{"compound": "monoclinic Sc2Te3", "space_group": "Pm, no. 6", "system": "vacancy on the Te sublattice, under the most favorable growth conditions for the defect", "method": "ML-r²SCAN+rVV10 with HSE06 band edges", "remark": "further charges may be stable", "formation energy ΔE_f with the Fermi level at the center of the bandgap [eV]": 1.8}
{"compound": "rhombohedral Sc3InS6", "space_group": "R3, no. 146", "system": "P at the S position, under the most favorable growth conditions for the defect", "method": "ML-r²SCAN with HSE06 band edges", "remark": "further charges may be stable", "formation energy ΔE_f with the Fermi level at the center of the bandgap [eV]": 1.7}
{"compound": "NdCuS2", "space_group": "P21/c", "system": "Ni on Cu's site, in the growth that favours it most", "method": "ML-r²SCAN with HSE06 band edges", "remark": "further charges may be stable", "formation energy ΔE_f with the Fermi level at the center of the bandgap [eV]": 0.5}
{"compound": "tetragonal BeCdSi2As4", "space_group": "I-4, no. 82", "system": "Be-on-Cd antisite defect, under the most favorable growth conditions for the defect", "method": "ML-r²SCAN with HSE06 band edges", "remark": "further charges may be stable", "formation energy ΔE_f with the Fermi level at the center of the bandgap [eV]": 0.0}
{"compound": "monoclinic BiVO4", "space_group": "P2/c, no. 13", "system": "Bi self-interstitial, under the most favorable growth conditions for the defect", "method": "ML-r²SCAN with HSE06 band edges", "remark": "further charges may be stable", "formation energy ΔE_f with the Fermi level at the center of the bandgap [eV]": 1.7}
{"compound": "La2ZnPtO6", "space_group": "P21/c", "system": "F on O's site, in the growth that favours it most", "method": "ML-r²SCAN with HSE06 band edges", "remark": "further charges may be stable", "formation energy ΔE_f with the Fermi level at the center of the bandgap [eV]": 1.5}
{"compound": "ZnSiO3", "space_group": "C2/c", "system": "Cr on Zn's site, in the growth that favours it most", "method": "ML-r²SCAN with HSE06 band edges", "remark": "further charges may be stable", "formation energy ΔE_f with the Fermi level at the center of the bandgap [eV]": 0.5}
{"compound": "tetragonal Ba7SrTi8O24", "space_group": "I4mm, no. 107", "system": "Sc at the Ti position", "method": "an ML model of the study of a defect (r²SCAN, against HSE06's band edges, with one trapped carrier's self-interaction removed)", "remark": "further charges may be stable", "formation energy of the defect with the Fermi level at mid-gap, under growth conditions that favour it [eV]": -0.1}
{"compound": "trigonal La2O2Se", "space_group": "P-3m1, no. 164", "system": "F at the O position, under the most favorable growth conditions for the defect", "method": "ML-r²SCAN with HSE06 band edges", "remark": "further charges may be stable", "formation energy ΔE_f with the Fermi level at the center of the bandgap [eV]": -0.9}
{"compound": "tetragonal BaMoO4", "space_group": "I41/a, no. 88", "system": "Cl at the O position, under the most favorable growth conditions for the defect", "method": "ML-r²SCAN with HSE06 band edges", "remark": "further charges may be stable", "formation energy ΔE_f with the Fermi level at the center of the bandgap [eV]": 1.1}
{"compound": "Zn3(SbO4)2", "space_group": "P21/c", "system": "interstitial O, in the growth that favours it most", "method": "ML-r²SCAN with HSE06 band edges", "remark": "further charges may be stable", "formation energy ΔE_f with the Fermi level at the center of the bandgap [eV]": 2.9}
{"compound": "hexagonal Mg8ZnN6", "space_group": "P63/mcm, no. 193", "system": "C at the N position", "method": "an ML model of the study of a defect (r²SCAN, against HSE06's band edges, with one trapped carrier's self-interaction removed)", "remark": "further charges may be stable", "formation energy of the defect with the Fermi level at mid-gap, under growth conditions that favour it [eV]": 3.7}